Machine-learning estimates, not calculations

{"compound": "Pm-3m FeCo(110) on Pmn21 Cu2HgSiS4(010)", "method": "ML-estimated r²SCAN+rVV10", "remark": "this method failed a lab check: work of separation", "work of separation [J m⁻²]": 1.96}
{"compound": "Cr(100) [Im-3m] with a TiO(001) [C2/m] overlayer", "method": "ML-estimated r²SCAN+rVV10", "work of separation [J m⁻²]": 2.19}